Estimated by a model fitted to DFT

surrogate r²SCAN+rVV10 gives the rhombohedral Sb₂Te₃(0001)/rhombohedral MnTiO₃(0001) interface a work of separation of 0.45 J/m².

surrogate r²SCAN+rVV10 gives the bcc Mo(100)/hexagonal MgB₂(10-11) interface a work of separation of 3.94 J/m².

surrogate r²SCAN+rVV10 gives the tetragonal ZrS(001)/tetragonal TiAlN₂(110) [rock salt (100)] interface a work of separation of 1.02 J/m².

surrogate r²SCAN+rVV10 predicts that the tetragonal Ba₂SnO₄(001)/cubic KTaO₃(110) interface has a work of separation of 0.49 J/m².

surrogate r²SCAN+rVV10 predicts that I-42d AgGaSe2(101) on C2/m Ga2O3(100) has a work of separation of 0.38 J/m².

surrogate r²SCAN+rVV10 gives the monoclinic Co₂Al₉(101)/trigonal Ta₂C(01-11) interface a work of separation of 3.5 J/m².

surrogate r²SCAN+rVV10 predicts that Ibam V6Si5(010) on Pnma TiSi(110) has a work of separation of 4.59 J/m².

surrogate r²SCAN+rVV10 gives the orthorhombic IrSi(011)/tetragonal Nb₅Te₄(110) interface a work of separation of 1.39 J/m².

surrogate r²SCAN+rVV10 gives the monoclinic MoO₂(100)/cubic MgAl₂O₄(111) interface (remark: this method failed a lab check: work of separation) a work of separation of 1.98 J/m².

surrogate r²SCAN+rVV10 predicts that Pnma Ca2Si(011) on F-43m AlSb(110) has a work of separation of 1.27 J/m².

surrogate r²SCAN+rVV10 predicts that the tetragonal Sn(110)/tetragonal ZrO₂(001) interface (remark: this method failed a lab check: work of separation) has a work of separation of 0.46 J/m².

surrogate r²SCAN+rVV10 predicts that the monoclinic NbTe₂(20-1)/monoclinic Pt₃Si(110) interface has a work of separation of 1.2 J/m².

surrogate r²SCAN+rVV10 gives the cubic ScAl₃(111)/fcc Pd(110) interface a work of separation of 4.29 J/m².

surrogate r²SCAN+rVV10 gives the cubic LaZn(100)/cubic ZrN(100) interface a work of separation of 2.13 J/m².

surrogate r²SCAN+rVV10 predicts that the cubic Fe(110)/tetragonal Ir₃Si(001) interface has a work of separation of 5.2 J/m².

surrogate r²SCAN+rVV10 predicts that the tetragonal BaTiO₃(100)/PbFCl-type LaSF(101) interface has a work of separation of 1.21 J/m².

surrogate r²SCAN+rVV10 predicts that the hexagonal Ta₂GaC(0001)/rhombohedral KErS₂(0001) interface (remark: this method failed a lab check: work of separation) has a work of separation of 0.46 J/m².

surrogate r²SCAN+rVV10 gives Fm-3m YH2(111) on P3121 IrGe4(10-11) a work of separation of 1.93 J/m².

surrogate r²SCAN+rVV10 gives the cubic LaPb₃(110)/cubic AgSbF₆(110) interface (remark: this method failed a lab check: work of separation) a work of separation of 3.07 J/m².

surrogate r²SCAN+rVV10 predicts that Ca(001) on InTaO4(010) (wolframite structure) (remark: this method failed a lab check: a work of adhesion's change between two substrates) has a work of separation of 2.67 J/m².

surrogate r²SCAN+rVV10 predicts that Rh(111) on ZrSi(111) (FeB structure) (remark: this method has passed no lab check, and failed one on pairs that react) has a work of separation of 4.44 J/m².

surrogate r²SCAN+rVV10 gives the cubic PtP₂(100)/cubic GaAs(110) interface a work of separation of 1.45 J/m².

surrogate r²SCAN+rVV10 gives the cubic RuAl(100)/monoclinic LuNbO₄(110) interface (remark: this method failed a lab check: work of separation) a work of separation of 1.72 J/m².

surrogate r²SCAN+rVV10 predicts that the monoclinic Cu₂SiS₃(010)/tetragonal KrF₂(112) interface has a work of separation of 2.2 J/m².